Estimates for ideal, clean interfaces

We ran ML-predicted r2SCAN+rVV10 on the Ni (100) [Fm-3m]/CaF2 (111) [Fm-3m] interface (remark: this method failed a lab check: work of separation) and found that its work of separation is 0.58 J m-2.
When the BaMoO3 (111) [Pm-3m]/V2GaC (0001) [P63/mmc] interface is calculated with ML-predicted r2SCAN+rVV10, the work of separation is 2.78 J m-2.
We ran ML-predicted r2SCAN+rVV10 on P63/mmc Mg(0001) on Pnma PdSi(011) and found that its work of separation is 1.9 J m-2.
When the YCu5 (0001) [P6/mmm]/CuAu (101) [P4/mmm] interface is calculated with ML-predicted r2SCAN+rVV10, the work of separation is 3.09 J m-2.
When Ce (001) in contact with Mo2C (101) is calculated with ML-predicted r2SCAN+rVV10 (remark: this method has passed no lab check, and failed one on pairs that react), the work of separation is 3.97 J m-2.
We ran ML-predicted r2SCAN+rVV10 on the PrHg (110) [Pm-3m]/TaB (111) [Cmcm] interface and found that its work of separation is 2.55 J m-2.
When the Zr5Te6 (10-10) [P-3m1]/PtTe2 (0001) [P-3m1] interface is calculated with ML-predicted r2SCAN+rVV10, the work of separation is 0.41 J m-2.
We ran ML-predicted r2SCAN+rVV10 on the Cs2PtC2 (11-20) [P-3m1]/BiGaO3 (010) [Pcca] interface and found that its work of separation is 0.83 J m-2.
When the CoAl (110) [Pm-3m]/KLuS2 (10-14) [R-3m] interface is calculated with ML-predicted r2SCAN+rVV10 (remark: this method failed a lab check: work of separation), the work of separation is 0.74 J m-2.
When the TiAl3 (001) [I4/mmm]/Sr3Ti2O7 (001) [I4/mmm] interface is calculated with ML-predicted r2SCAN+rVV10 (remark: this method failed a lab check: work of separation), the work of separation is 2.08 J m-2.
When Pnma PtGe(101) on Cmcm Nb2B3(010) is calculated with ML-predicted r2SCAN+rVV10, the work of separation is 3.77 J m-2.
When the Li (100) [Im-3m]/Mo3Ge (111) [Pm-3n] interface is calculated with ML-predicted r2SCAN+rVV10, the work of separation is 2.27 J m-2.
We ran ML-predicted r2SCAN+rVV10 on R-3 CaSnO3(01-12) on Fm-3m NaBr(110) and found that its work of separation is 0.58 J m-2.
When the Pt2Si (112) [I4/mmm]/Fe3O4 (100) [Fd-3m] interface is calculated with ML-predicted r2SCAN+rVV10, the work of separation is 1.85 J m-2.
When P21/m Ta2Se3(10-1) on Cmcm ScGe2(010) is calculated with ML-predicted r2SCAN+rVV10, the work of separation is 1.23 J m-2.
When the Nb6C5 (11-1) [C2/m]/MgO2H2 (0001) [P-3m1] interface is calculated with ML-predicted r2SCAN+rVV10 (remark: this method failed a lab check: work of separation), the work of separation is 1.04 J m-2.
When the Co (10-11) [P63/mmc]/CdCl2 (0001) [R-3m] interface is calculated with ML-predicted r2SCAN+rVV10 (remark: this method failed a lab check: work of separation), the work of separation is 0.24 J m-2.
When C2/m TiO(20-1) on P-62m TaN(11-20) is calculated with ML-predicted r2SCAN+rVV10, the work of separation is 4.07 J m-2.
When the TaP (103) [I41md]/Au (111) [Fm-3m] interface is calculated with ML-predicted r2SCAN+rVV10, the work of separation is 1.79 J m-2.
When the YbHg (111) [Pm-3m]/SnSb2Te4 (0001) [R-3m] interface is calculated with ML-predicted r2SCAN+rVV10 (remark: this method failed a lab check: work of separation), the work of separation is 1.78 J m-2.
We ran ML-predicted r2SCAN+rVV10 on Im-3m Mo(100) on F-43m NbRuSb(110) (remark: this method failed a lab check: work of separation) and found that its work of separation is 3.77 J m-2.
We ran ML-predicted r2SCAN+rVV10 on Ga (010) in contact with Ta-terminated Ta2N (10−11) (remark: this method has passed no lab check, and failed one on pairs that react) and found that its work of separation is 3.83 J m-2.
We ran ML-predicted r2SCAN+rVV10 on the Hf (0001) [P63/mmc]/V3B4 (001) [Immm] interface and found that its work of separation is 5.23 J m-2.
When the LiPd (0001) [P-6m2]/AuZn (111) [Pm-3m] interface is calculated with ML-predicted r2SCAN+rVV10, the work of separation is 2.59 J m-2.
When the V3B2 (110) [P4/mbm]/BiOBr (001) [P4/nmm] interface is calculated with ML-predicted r2SCAN+rVV10 (remark: this method failed a lab check: work of separation), the work of separation is 0.94 J m-2.
When the ZnO (10-10) [P63mc]/NiTiO3 (10-11) [R-3] interface is calculated with ML-predicted r2SCAN+rVV10, the work of separation is 1.67 J m-2.
We ran ML-predicted r2SCAN+rVV10 on the V3Si (111) [Pm-3n]/Ta3AlC2 (0001) [P63/mmc] interface and found that its work of separation is 4.47 J m-2.
We ran ML-predicted r2SCAN+rVV10 on Cd (0001) in contact with quartz-type GeO2 (0001) (remark: this method failed a lab check: a work of adhesion's change between two substrates) and found that its work of separation is 0.42 J m-2.
When P42/mnm TaO2(110) on Fddd TiSi2(001) is calculated with ML-predicted r2SCAN+rVV10, the work of separation is 2.03 J m-2.
We ran ML-predicted r2SCAN+rVV10 on the YMg (111) [Pm-3m]/SiC2N4 (111) [Pn-3m] interface (remark: this method failed a lab check: work of separation) and found that its work of separation is 1.84 J m-2.
When the Ag2F (10-10) [P-3m1]/MgSiAs2 (101) [I-42d] interface is calculated with ML-predicted r2SCAN+rVV10 (remark: this method failed a lab check: work of separation), the work of separation is 1.82 J m-2.
We ran ML-predicted r2SCAN+rVV10 on the ZnS (110) [F-43m]/InTaO4 (110) [P2/c] interface and found that its work of separation is 1.23 J m-2.